ML estimates.

With ML-r2SCAN with HSE06 band edges, we obtain for Ag at the B position in BN in P63mc (at the chemical potential limit most favorable to the defect) (remark: further charges may be stable) a defect formation energy with EF halfway between the VBM and CBM of 7.8 eV.